Every entry in this file is a machine-learned estimate of what the listed functional would return, not a calculated or measured result. Some random noise has been added.

We consider the Cl_O–N_i complex in wurtzite ZnO (#186), for which the ML-DFT-HSE06 binding energy of the complex (neutral defects, energy cost of separating the pair) is 0.8 eV.
System: a Ge–Bi defect pair (Ge_{Ga}–Bi_{N}) in wurtzite GaN; functional: ML-DFT-HSE06; binding energy (positive means attraction) for neutral pair from neutral constituents: about 0.5 eV.
For the Mo3Si (A15)/Si (111) heterointerface hosting one Be atom in place of a host Si atom (remark: an idealized interface), the interfacial dopant segregation energy expected from ML-DFT-r2SCAN is about -1.8 eV.
Density functional theory with ML-DFT-HSE06 puts the binding energy (positive if they attract) (between neutral defects) for Br on the Si site neighboring Ta on the Ge site in zinc-blende Si0.5Ge0.5 (alloy with ordered site occupancy) at about 1.7 eV.
Turning to the (Sr_Si–F_i) defect complex in zincblende Si0.5Ge0.5 (F-43m, cubic, ordered alloy), the ML-DFT-HSE06 binding energy (positive if they attract) (between neutral defects) amounts to 1.99 eV.
For S occupying one Si site where a-Ta0.7La0.3O2.2 meets Si (100) (remark: an idealized interface; a learned potential made the glass), the ML-DFT-r2SCAN dopant segregation energy (best interface site relative to the semiconductor interior, negative if the interface is preferred) is -1.3 eV.
The Eb (energy cost of separating the pair) for neutral defects that ML-DFT-HSE06 assigns to a substitutional ruthenium impurity neighboring a substitutional arsenic impurity (Ru_Ge–As_Ge) in α-Ge is about 0.92 eV.
Our ML-DFT-HSE06 estimate of the binding energy for neutral pair from neutral constituents (positive if bound) for the palladium–scandium complex (Pdᵢ–Scᵢ) in zinc-blende boron monoarsenide is about 2.0 eV.
ML-DFT-HSE06 complex binding energy (positive means attraction) for neutral defects for the Au-Al pair (Au_i–Al_i) in GaN (gallium(III) nitride): about 1.8 eV.
Going by ML-DFT-r2SCAN, the film-substrate work of separation (including relaxation, with the impurity remaining on the surface where it is more stable) for Ta (110) in contact with bixbyite-structured In2O3 (110) across an interface containing an amount of N equivalent to 1/3 ML (remark: not checked against measurements) should be 2.2 J m-2.
Within the ML-DFT-r2SCAN approximation, the dopant segregation energy for one Cu atom in an interstitial position at the plane of contact between HfIr3 and SiGe (110) (remark: an idealized interface) takes the value -2.02 eV.
The relaxed separation energy per unit area obtained with ML-DFT-r2SCAN for the Fe (110)-on-PdCoO2 (01-12) interface carrying O impurities at 1.3e15 cm⁻² (remark: not checked against measurements) is 0.5 J m-2.
At the ML-DFT-r2SCAN level, the work of adhesion (energy per area to part the interface into relaxed surfaces, leaving the impurity where the energy is lower) for an overlayer of Cu (111) on B-terminated TaB2 (0001) with 13.5 atoms of C per square nanometre at the buried interface (remark: not checked against measurements) is 0.8 J m-2.
With the ML-DFT-r2SCAN functional, the interfacial segregation energy (energy at the preferred interface site, taking the semiconductor interior as zero) for Zn on the Si sublattice where ErSi meets SiGe (100) (remark: an idealized interface) works out to about -1.7 eV.
In this work, the interfacial dopant segregation energy for one N atom in place of a host Si atom at the junction of a-ErLaO3 and Si (100) (remark: an idealized interface; a learned potential made the glass) at the ML-DFT-r2SCAN level is -1.7 eV.
